Estimates, from a fitted model

# ML-estimated refractive index; ML-estimated thermal conductivity λ [W/(m K)]; ML-estimated band gap [eV]; ML-estimated Young's modulus [GPa]; ML-estimated bulk modulus B [GPa]
KGaS2 | 2.03 2.77 3.65 37.4 31.5
GeO | 2.45 6.4 1.97 74 39.6
SbS2BF12 | 1.44 0.85 5.53 14.1 9.8
CdSiSb2 | 3.94 4.68 0.99 64 56
Pb0.95Ti0.05O2 | 2.46 7.8 1.75 127 148
Sr3CF10 | 1.40 0.98 9.39 55 47.9
K2NaInF6 | 1.38 2.43 7.45 55 39.7
CaIF | 1.85 2.33 6.21 36.2 24.4
InAl(BSe3)2 | 2.64 1.20 2.23 43.4 32.7
Cs2Sr2MgCl8 | 1.61 0.65 7.55 27.3 23.3
Sr2TiRuO6 | 2.47 5.8 0.74 192 179
Ca(HO)3 | 1.53 8.3 6.23 45.9 30.5
Ca1.03Mn0.84Mg0.0863Ba0.0288Fe0.015C2O6 | 1.69 3.60 4.50 99 96
Sm3Sc2Ga3O12 | 1.97 4.22 4.81 199 164
Na5YC4SeN2O7 | 1.66 1.43 4.01 47.2 38.3
MgCuF4 (P21/c) | 1.45 3.88 4.58 111 81